To the reader: each result here is what a machine-learned model estimates the named functional would give, not a calculation or measurement. Some random noise has been added.

The ML-predicted r2SCAN+rVV10 work of separation for C49-type TiSi2(001) coated with Au(111), with 5.1 P atoms per square nanometre at the boundary (remark: this method has passed no lab check, and failed one on pairs that react) is 1.2 J/m2.
When Ru on a host lattice site next to substitutional Se in Ge (Fd-3m) is treated with ML-predicted HSE06, the pair binding energy (energy of the isolated neutral defects minus that of the neutral pair) is 1.9 eV.
Within the ML-predicted HSE06 approximation, the pair binding energy (energy of the isolated neutral defects minus that of the neutral pair) for wurtzite GaN with one Sb atom in place of a host N atom sitting right next to one Pd atom in an interstitial position takes the value 1.3 eV.
For reference, the ML-predicted HSE06 pairwise binding energy for a complex of the V_Si defect and Be at a site normally held by Si at nearest-neighbour separation in SiGe, ordered as zinc blende (the real alloy is random) (remark: all defects neutral) is 0.8 eV.
